{"compound": "Ac2K3O6Y", "space_group": "C2/m, No. 12", "method": "ML-DFT (r2SCAN)", "αel [Å³ per formula unit]": 23.3}
{"compound": "La2Si2O7 (lanthanum pyrosilicate)", "space_group": "C2/c, No. 15", "method": "ML-hybrid DFT (HSE06)", "αel [Å³ per formula unit]": 15.3}
{"compound": "BeF13Ga3Na2", "space_group": "P2/m, No. 10", "method": "ML-DFT (r2SCAN)", "αel [Å³ per formula unit]": 13.7}
{"compound": "Al2BiGaS6", "space_group": "C2/c, No. 15", "method": "ML-r2SCAN and r2SCAN+rVV10", "αel [Å³ per formula unit]": 35.1}
{"compound": "Sr4OCl6 (strontium oxide chloride)", "space_group": "P6_3mc, No. 186", "method": "ML-hybrid DFT (HSE06)", "αel [Å³ per formula unit]": 25.9}
{"compound": "MgN6Si2Sr4", "space_group": "Fddd, No. 70", "method": "ML-hybrid DFT (HSE06)", "αel [Å³ per formula unit]": 26.3}
{"compound": "Rb2TaF6", "space_group": "Fm-3m", "method": "ML-r2SCAN+rVV10 and HSE06", "αel [Å³ per formula unit]": 10.0}
{"compound": "AgAlHg2Se8Sn2", "space_group": "Pmn2_1, No. 31", "method": "ML-hybrid DFT (HSE06)", "αel [Å³ per formula unit]": 64.0}
{"compound": "As2Ba5O5Pt3Sr", "space_group": "Pbcm, No. 57", "method": "ML-hybrid DFT (HSE06)", "αel [Å³ per formula unit]": 50.2}
{"compound": "In2O9Sr3W", "space_group": "P-3m1, No. 164", "method": "ML-DFT (r2SCAN)", "αel [Å³ per formula unit]": 25.7}
{"compound": "AsSCl", "space_group": "P21/m", "method": "ML-r2SCAN and r2SCAN+rVV10", "αel [Å³ per formula unit]": 10.6}
{"compound": "Cd3MgS4", "space_group": "Cmmm, No. 65", "method": "ML-DFT (r2SCAN)", "αel [Å³ per formula unit]": 25.0}
{"compound": "Li3SbO3", "space_group": "I-43m", "method": "ML-DFT (r2SCAN)", "αel [Å³ per formula unit]": 8.9}
{"compound": "CaHf4O9", "space_group": "C2/m, No. 12", "method": "ML-DFT (r2SCAN)", "αel [Å³ per formula unit]": 20.7}
{"compound": "RbV3O8", "space_group": "C2/m", "method": "ML-r2SCAN+U and HSE06", "αel [Å³ per formula unit]": 21.0}
{"compound": "BaCuC2O6", "space_group": "P21/c", "method": "ML-hybrid DFT (HSE06)", "αel [Å³ per formula unit]": 11.9}
{"compound": "CuF6Mo", "space_group": "P-1, No. 2", "method": "ML-r2SCAN+U and HSE06", "αel [Å³ per formula unit]": 9.2}
{"compound": "F6NiZr", "space_group": "R-3, No. 148", "method": "ML-hybrid DFT (HSE06)", "αel [Å³ per formula unit]": 8.0}
{"compound": "As4Au3GaO16", "space_group": "P2_1/m, No. 11", "method": "ML-DFT (r2SCAN)", "αel [Å³ per formula unit]": 39.1}
{"compound": "CaF14MgMo2Sr2", "space_group": "C2/c, No. 15", "method": "ML-hybrid DFT (HSE06)", "αel [Å³ per formula unit]": 18.9}
{"compound": "AlGaMgSe2Te2", "space_group": "P1, No. 1", "method": "ML-r2SCAN and r2SCAN+rVV10", "αel [Å³ per formula unit]": 30.4}
{"compound": "CsMo2O8Y", "space_group": "P-1, No. 2", "method": "ML-hybrid DFT (HSE06)", "αel [Å³ per formula unit]": 20.6}
{"compound": "CaZnSnO4", "space_group": "Imma", "method": "ML-hybrid DFT (HSE06)", "αel [Å³ per formula unit]": 10.0}
{"compound": "CoNa2O8W2", "space_group": "P-1, No. 2", "method": "ML-r2SCAN+U and HSE06", "αel [Å³ per formula unit]": 17.6}